Predictions of a model fitted to DFT for real and hypothetical materials

ScZr4N4 [C2/m] was studied in ML-r²SCAN, where its universal anisotropy index equals 0.123.
SrCa₂AcMn₂Al₂₇ [P6₃/mmc] was studied in ML-r²SCAN, where its universal anisotropy index equals 0.195.
Within ML-r²SCAN, barium zinc gallium germanide (Ba₂ZnGa₃Ge₄) [P-4m2] is found to have a universal anisotropy index of 0.77.
the Ca-Ir-Ga-In compound Ca₂Ir₂GaIn₃ [Cm] was studied in ML-r²SCAN, where its universal anisotropy index equals 1.81.
strontium palladium silicide (SrPdSi) [Pnma] was studied in ML-r²SCAN, where its universal anisotropy index equals 0.81.
AgPtSbS₄ [Imma] was studied in ML-r²SCAN, where its universal anisotropy index equals 0.94.
Within ML-r²SCAN, Eu₃GdAs₄O₁₆ [Pna2₁] is found to have a universal anisotropy index of 0.29.
Within ML-r²SCAN, strontium gold phosphide (Sr₄Au₂P) [Pc] is found to have a universal anisotropy index of 0.45.
potassium calcium antimonide (KCaSb) [P4/nmm] was studied in ML-r²SCAN+rVV10, where its universal anisotropy index equals 0.91.
Within ML-r²SCAN+U, Co₃W(AsO₄)₄ [Pm] is found to have a universal anisotropy index of 0.59.
Within ML-r²SCAN, CdSc6S8 [Fm-3m] is found to have a universal anisotropy index of 0.52.
the La-Cu compound LaCu₅ [P6/mmm] was studied in ML-r²SCAN, where its universal anisotropy index equals 0.179.
Within ML-r²SCAN, yttrium germanide (Y₅Ge₃) [P6₃/mcm] is found to have a universal anisotropy index of 0.066.
Within ML-r²SCAN, the Y-Zn compound YZn [Pm-3m] is found to have a universal anisotropy index of 0.45.
InRuSbO₆ [P4₂nm] was studied in ML-r²SCAN, where its universal anisotropy index equals 1.53.
Within ML-r²SCAN, Ba₉LaZn₇In₁₁Cu [Amm2] is found to have a universal anisotropy index of 0.54.
the Fe-V-Au compound FeV₄Au₃ [P4/mmm] was studied in ML-r²SCAN, where its universal anisotropy index equals 1.40.
Within ML-r²SCAN, the Mn-Ta-Mo-Al compound MnTaMoAl [Pmmm] is found to have a universal anisotropy index of 0.58.
Within ML-r²SCAN, the La-Ir-Sn compound La₂IrSn [P2₁/m] is found to have a universal anisotropy index of 0.94.
Ag(SbF₆)₂ [P-1] was studied in ML-r²SCAN+rVV10, where its universal anisotropy index equals 1.98.
Within ML-r²SCAN, Sc5Ta2C7 [Cmmm] is found to have a universal anisotropy index of 0.204.
Within ML-r²SCAN, CaGa12O19 [P63/mmc] is found to have a universal anisotropy index of 0.30.
Within ML-r²SCAN, the Y-Pt compound YPt₅ [P6/mmm] is found to have a universal anisotropy index of 0.217.
the La-Ni-Ru compound LaNi₂Ru [R-3m] was studied in ML-r²SCAN, where its universal anisotropy index equals 2.43.